Estimates for ideal, clean interfaces

When PdHg (101) (P4/mmm)/SrZn$_{2}$P$_{2}$ (0001) (P$\bar{3}$m1) is calculated with surrogate r2SCAN+rVV10 (remark: this method failed a lab check: work of separation), the work of separation per unit area is 1.33 J/m².
We ran surrogate r2SCAN+rVV10 on Sr$_{2}$Si (100) (Pnma)/SrMnO$_{3}$ (111) (Pm$\bar{3}$m) and found that its work of separation per unit area is 2.29 J/m².
When BaNb$_{7}$O$_{9}$ (001) (P4/mmm)/PtGe$_{2}$ (110) (Pnnm) is calculated with surrogate r2SCAN+rVV10, the work of separation per unit area is 0.97 J/m².
When F-43m GaAs(110) on Fd-3m Lu2Ti2O7(110) is calculated with surrogate r2SCAN+rVV10, the work of separation per unit area is 0.49 J/m².
We ran surrogate r2SCAN+rVV10 on the Pt (001)/zircon-type ZrSiO$_{4}$ (101) interface (remark: this method failed a lab check: a work of adhesion's change between two substrates) and found that its interface separation energy is 1.51 J/m².
When the CuPd (110)/rock salt-type KCl (110) interface is calculated with surrogate r2SCAN+rVV10 (remark: this method failed a lab check: a work of adhesion's change between two substrates), the interface separation energy is 0.63 J/m².
When Re (0001) (P6$_{3}$/mmc)/Co$_{2}$Si (100) (Pnma) is calculated with surrogate r2SCAN+rVV10, the work of separation per unit area is 5.11 J/m².
We ran surrogate r2SCAN+rVV10 on P63/mmc Pt2Si3(0001) on R-3 SbI3(0001) (remark: this method failed a lab check: work of separation) and found that its work of separation per unit area is 0.36 J/m².
When Ta$_{3}$B$_{2}$ (111) (P4/mbm)/MgSiAs$_{2}$ (110) (I$\bar{4}$2d) is calculated with surrogate r2SCAN+rVV10 (remark: this method failed a lab check: work of separation), the work of separation per unit area is 2.76 J/m².
When LaSb (100) (Fm$\bar{3}$m)/Ni$_{3}$S$_{2}$ (10$\bar{1}$1) (R32) is calculated with surrogate r2SCAN+rVV10, the work of separation per unit area is 1.2 J/m².
We ran surrogate r2SCAN+rVV10 on ZrSi$_{2}$ (001) (Cmcm)/Ge (100) (Fd$\bar{3}$m) (remark: this method failed a lab check: work of separation) and found that its work of separation per unit area is 1.61 J/m².
When HfTe$_{2}$ (0001) (P$\bar{3}$m1)/Mo$_{5}$Si$_{3}$ (100) (I4/mcm) is calculated with surrogate r2SCAN+rVV10, the work of separation per unit area is 1.03 J/m².
When Fm-3m LaMg3(100) on P42/nmc HfO2(100) is calculated with surrogate r2SCAN+rVV10 (remark: this method failed a lab check: work of separation), the work of separation per unit area is 1.68 J/m².
We ran surrogate r2SCAN+rVV10 on MgSe$_{2}$ (100) (Pa$\bar{3}$)/BaZrO$_{3}$ (100) (Pm$\bar{3}$m) and found that its work of separation per unit area is 0.67 J/m².
When MoN (10$\bar{1}$0) (P6$_{3}$mc)/Pt (100) (Fm$\bar{3}$m) is calculated with surrogate r2SCAN+rVV10, the work of separation per unit area is 4.2 J/m².
When R-3m B6O(01-12) on I41/amd SrCu2O2(100) is calculated with surrogate r2SCAN+rVV10, the work of separation per unit area is 2.52 J/m².
When RuB$_{2}$ (100) (Pmmn)/Ar (111) (Fm$\bar{3}$m) is calculated with surrogate r2SCAN+rVV10 (remark: this method failed a lab check: work of separation), the work of separation per unit area is 0.21 J/m².
We ran surrogate r2SCAN+rVV10 on V (100) (Im$\bar{3}$m)/CaMg$_{2}$As$_{2}$ (10$\bar{1}$1) (P$\bar{3}$m1) (remark: this method failed a lab check: work of separation) and found that its work of separation per unit area is 1.63 J/m².
When the Cu$_{3}$Au (111)/rock salt-type LiF (001) interface is calculated with surrogate r2SCAN+rVV10 (remark: this method failed a lab check: a work of adhesion's change between two substrates), the interface separation energy is 0.38 J/m².
When R-3m SrNiF6(11-20) on I41/amd YPO4(100) is calculated with surrogate r2SCAN+rVV10, the work of separation per unit area is 0.41 J/m².
When TbZn (111) (Pm$\bar{3}$m)/HfO$_{2}$ (001) (P4$_{2}$/nmc) is calculated with surrogate r2SCAN+rVV10 (remark: this method failed a lab check: work of separation), the work of separation per unit area is 1.84 J/m².
When Zn(0001) on SiC(110) (zinc blende structure) is calculated with surrogate r2SCAN+rVV10 (remark: this method failed its lab check), the interface separation energy is 1.94 J/m².
We ran surrogate r2SCAN+rVV10 on Pm-3m VTc(100) on Pm-3m BaSnO3(100) (remark: this method failed a lab check: work of separation) and found that its work of separation per unit area is 3.98 J/m².
We ran surrogate r2SCAN+rVV10 on AlGaN$_{2}$ (100) (Pmc2$_{1}$) [wurtzite (11-20)]/SrTiO$_{3}$ (110) (Pm$\bar{3}$m) and found that its work of separation per unit area is 2.1 J/m².
We ran surrogate r2SCAN+rVV10 on FeB (110) (Pnma)/Ta$_{2}$GaC (0001) (P6$_{3}$/mmc) and found that its work of separation per unit area is 4.36 J/m².
We ran surrogate r2SCAN+rVV10 on Pm-3m VIr3(100) on C2/c LaNbO4(110) (remark: this method failed a lab check: work of separation) and found that its work of separation per unit area is 1.42 J/m².
We ran surrogate r2SCAN+rVV10 on Sn (101) (I4$_{1}$/amd)/Nb$_{2}$O$_{5}$ (100) (C2/c) (remark: this method failed a lab check: work of separation) and found that its work of separation per unit area is 0.5 J/m².
When Pm-3n Mo3Ga(111) on I41/a HfGeO4(112) is calculated with surrogate r2SCAN+rVV10 (remark: this method failed a lab check: work of separation), the work of separation per unit area is 2.63 J/m².
We ran surrogate r2SCAN+rVV10 on the Be (0001)/orthorhombic perovskite-type LaInO$_{3}$ (100) interface (remark: this method failed a lab check: a work of adhesion's change between two substrates) and found that its interface separation energy is 1.93 J/m².
When CdTe (100) (F$\bar{4}$3m)/KO (010) (Cmce) is calculated with surrogate r2SCAN+rVV10, the work of separation per unit area is 0.69 J/m².
When P4/nmm ZrSiS(001) on Pm-3m Ni3Si(110) is calculated with surrogate r2SCAN+rVV10, the work of separation per unit area is 2.33 J/m².
When BaGeO$_{3}$ (001) (P2$_{1}$2$_{1}$2$_{1}$)/KInTe$_{2}$ (211) (I4/mcm) is calculated with surrogate r2SCAN+rVV10, the work of separation per unit area is 0.61 J/m².